Formula & Space group & Case & Method & Remark & Result \\
\hline
ZnAl4Sb4Te & C2/c & - & ML-r2SCAN+rVV10 & - & shear elastic modulus 28.8 GPa \\
Co3Ir8 & C2/m & (20-1) slab & ML-r2SCAN & - & specific surface energy 2.63 J m⁻² \\
Sr4GeP4 & P-1 & - & ML-r2SCAN+rVV10 & - & formation energy per atom -1.15 eV/atom \\
P63/mmc Os(10-10) on 6H SiC(10-10) & - & - & ML-r2SCAN+rVV10 with HSE06 band edges & this method failed a lab check & φBn 1.61 eV \\